amorphous Si81Mg19 oxynitride with 38% N; an ML model of a learned potential; density: 2.7 g/cm^3
melt-quenched amorphous Se$_{63}$Si$_6$Te$_{31}$; an ML model of a learned potential; density: 4.6 g/cm^3
melt-quenched amorphous Si$_{0.71}$La$_{0.23}$Mg$_{0.06}$O$_{1.825}$; an ML model of a learned potential; density: 3.3 g/cm^3
melt-quenched amorphous SiAlBaO$_x$N$_y$ (Si:Al:Ba = 51:41:8, O:N = 88:12); an ML model of a learned potential; density: 2.9 g/cm^3
amorphous Se66Mg15Al11Sc8 oxynitride with 29% N; an ML model of a learned potential; density: 3.8 g/cm^3
melt-quenched amorphous In$_{0.47}$Si$_{0.42}$Y$_{0.11}$O$_{1.71}$; an ML model of a learned potential; density: 3.9 g/cm^3
melt-quenched amorphous Ge$_{36}$Se$_{14}$Te$_{50}$; an ML model of a learned potential; density: 5.1 g/cm^3
melt-quenched amorphous Ge$_{23}$Se$_{62}$Te$_{15}$; an ML model of a learned potential; density: 4.2 g/cm^3
melt-quenched amorphous As$_{20}$Ge$_{14}$S$_{66}$; an ML model of a learned potential; density: 2.6 g/cm^3
melt-quenched amorphous Si$_{0.81}$Sc$_{0.19}$O$_{1.905}$; an ML model of a learned potential; density: 2.4 g/cm^3
amorphous Al63Si20Sr17 oxynitride with 37% N; an ML model of a learned potential; density: 3.3 g/cm^3
melt-quenched amorphous Se$_{47}$Te$_{53}$; an ML model of a learned potential; density: 5.1 g/cm^3
melt-quenched amorphous MgSiO$_x$N$_y$ (Mg:Si = 76:24, O:N = 84:16); an ML model of a learned potential; density: 2.9 g/cm^3
amorphous SiTaYOx (Si:Ta:Y = 77:16:7); an ML model of a learned potential; density: 3.2 g/cm^3
melt-quenched amorphous Si$_{0.47}$La$_{0.42}$Ti$_{0.11}$O$_{1.79}$; an ML model of a learned potential; density: 4.3 g/cm^3
amorphous Sb26Si7Te52S15; an ML model of a learned potential; density: 5.2 g/cm^3
amorphous As86Ti14 oxide; an ML model of a learned potential; density: 3.6 g/cm^3
amorphous Ge40S49Se11; an ML model of a learned potential; density: 3.3 g/cm^3
amorphous As22Ge20Te58; an ML model of a learned potential; density: 5.2 g/cm^3
melt-quenched amorphous Al$_{0.57}$La$_{0.29}$Ta$_{0.08}$Si$_{0.06}$O$_{1.61}$; an ML model of a learned potential; density: 4.6 g/cm^3
melt-quenched amorphous As$_{23}$S$_{49}$Se$_{11}$Si$_{17}$; an ML model of a learned potential; density: 2.5 g/cm^3
melt-quenched amorphous As$_{31}$Se$_{10}$Si$_5$Te$_{54}$; an ML model of a learned potential; density: 5.1 g/cm^3
amorphous As85Sr15 oxynitride with 35% N; an ML model of a learned potential; density: 4.2 g/cm^3
melt-quenched amorphous Ga$_{10}$Ge$_{43}$Se$_{47}$; an ML model of a learned potential; density: 4.7 g/cm^3